These calculated values have been blurred a little, so none is exact

Crystal & Symmetry & Case & Method & Remark & Result \\
\hline
Y3Al5O12 & Ia-3d & C migration by the interstitial mechanism, garnet, charge -2 & approximate HSE06 & - & ΔEm for 3D migration 1.42 eV \\
bixbyite indium oxide & - & Ta_i diffusion, charge state +5 & approximate r²SCAN & In r2SCAN a form with the displaced host atom further from the guest, or the host further rearranged, lies up to 1.2 eV below the lowest compact form & ΔEm for 3D migration 1.57 eV \\
HfSiO4 & I41/amd & H migration by the interstitial mechanism, zircon-type, charge +1 & approximate HSE06 & - & Em along [0 0 1] 0.06 eV \\
TaN & P-6m2 & Cr migration by the vacancy mechanism, WC-type, on Ta's site, paired with a vacancy of Ta & approximate r²SCAN & - & (0 0 1) in-plane migration barrier 2.96 eV \\
rhombohedral yttrium oxyfluoride & - & Si_i diffusion, charge state 0 & approximate HSE06 & In r2SCAN a form with the displaced host atom further from the guest, or the host further rearranged, lies up to 0.4 eV below the lowest compact form; In r2SCAN the search met a form with two or more host atoms on other elements' sites, 1.7 eV under the path's top & (0 0 1) in-plane migration barrier 1.17 eV \\
aluminum arsenide (AlAs) & - & Sn_i diffusion, charge state 0 & approximate r²SCAN & - & ΔEm for 3D migration 0.97 eV \\
diamond-cubic carbon & - & Ti_i diffusion, charge state 0 & approximate HSE06 & - & ΔEm for 3D migration 1.63 eV \\
SiC & F-43m & Sn migration by the vacancy mechanism, 3C, on Si's site, paired with a vacancy of Si, charge -1, unpaired electrons: 1 & approximate r²SCAN & The final single points moved r2SCAN's barrier by -0.13 eV, so it depends on the k-points, or on which electronic state a run finds; At the lowest form or the saddle a carrier is only weakly bound, and spreads over much of the supercell & ΔEm for 3D migration 4.33 eV \\
β-gallium oxide & - & Ti_i diffusion, charge state +2 & approximate r²SCAN & In r2SCAN a form with the displaced host atom further from the guest, or the host further rearranged, lies up to 0.2 eV below the lowest compact form; In r2SCAN, at the highest saddle, a mostly filled level lies 0.21 eV above the host's conduction edge, so with that method's gap the defect may not hold this charge there; The program warned of excitonic_instability at the lowest form or on the highest hop, so an electronic state may not be the lowest; At the highest saddle the closed shell isn't the lowest electronic state & Em along [0 0 1] 1.02 eV \\
ZrSiO4 & I41/amd & Ti migration by the interstitial mechanism, zircon-type, charge +4 & approximate HSE06 & In r2SCAN a form with the displaced host atom further from the guest, or the host further rearranged, lies up to 0.6 eV below the lowest compact form & Em along [0 0 1] 0.63 eV \\
orthorhombic yttrium fluoride & - & Ti_i diffusion, charge state +2, unpaired electrons: 2 & approximate HSE06 & - & Em along [0 1 0] 1.18 eV \\
WS2 & P63/mmc & Cl migration by the interstitial mechanism, bulk 2H, charge -1 & approximate r²SCAN & r2SCAN's barrier changed by -0.32 eV from the smaller supercell to the larger, so it may not be converged in the cell's size & (0 0 1) in-plane migration barrier 1.81 eV \\